# ML estimates for possibly hypothetical materials

Ir₂Zn (space group Cm) by ML-DFT-r2SCAN -> energy of formation -0.12 eV per atom
Tl₂UMo₂O₈ (space group P3m1) by ML-DFT-HSE06 -> predicted band gap 2.10 eV
Sc₃Os₄Sn (space group Im-3m) by ML-DFT-r2SCAN -> resistivity at 300 K 11.9 μΩ cm
In(101) on Y2SiO5(−111) (X2 oxyorthosilicate structure) by ML-r2SCAN+rVV10 with HSE06 band edges -> electron barrier 2.60 eV
Na2Ho3Al5Pb2O15 (space group P3) by ML-G0W0 with spin-orbit coupling (remark: 4f levels left out) -> predicted band gap 5.41 eV
non-crystalline Ga₀.₁₈Si₀.₇₃S₀.₀₉ by ML-DFT-HSE06 (remark: a learned potential made the glass) -> predicted gap without tail states 2.02 eV
CoNi2Ga7 (space group I4/mmm), (111) surface by ML-r2SCAN+rVV10 -> work function 4.43 eV
Hf₂N₂Se (space group Immm), (051) face by ML-r2SCAN+rVV10 -> surface energy 1.26 J/m²
Rb₂MgWO₂(AsO₄)₂ (space group P1) by ML-DFT-r2SCAN -> energy of formation -2.05 eV per atom
AgMgGaTe₃ (space group I-42d) by ML-DFT-HSE06 -> predicted band gap 1.68 eV
Bi₂O₂(SO₄) (space group C2/c), nitrogen substitutional on oxygen (NO) by ML-DFT-HSE06 (remark: further charges may be stable) -> transition level above valence band (0/-1) 0.92 eV
AgCd₂GaSe₄ (space group I-42m), (102) face by ML-r2SCAN+rVV10 -> ionization potential 5.82 eV
RhSF (space group C2/m) by ML-r2SCAN+rVV10 (remark: without LO-TO splitting) -> top optical phonon 446 cm⁻¹
amorphous Ge72B28 oxide by ML-DFT-r2SCAN (remark: a learned potential made the glass) -> static dielectric constant 5.08
BaAl₄Se₇ (space group Pmn2₁) by ML-DFT-r2SCAN (remark: without LO-TO splitting) -> top optical phonon 442 cm⁻¹
ZnSn2Cl6 (space group P-1) by ML-DFT-r2SCAN -> energy of formation -1.23 eV per atom
IrTeS (space group P3m1) by ML-r2SCAN+rVV10 -> plasma frequency 4.40 eV
In₂AlN₃ (space group P6₃mc), at 300 K by ML-DFT-r2SCAN -> isotopically pure lattice thermal conductivity 67 W/(m K)
SrGaCl₆ (space group C2), (33-1) face by ML-r2SCAN+rVV10 -> surface energy 0.15 J/m²
Ni₃RhGe₄ (space group Pm), (011) face by ML-RPBE -> adsorption energy of H by RPBE -0.12 eV
LuFe7Ti16O44 (space group P1) by ML-r2SCANh -> energy of formation -2.96 eV per atom
stack of two YCI monolayers by ML-r2SCAN+rVV10 (remark: this method failed a lab check) -> work of separation 0.238 J/m²
CsCu₂ScB₂Ir₆ (space group P-3) by ML-HSEsol -> energy of formation -0.31 eV per atom
GdIn₁₆O₄₄ (space group P1) by ML-DFT-HSE06 -> predicted band gap 1.76 eV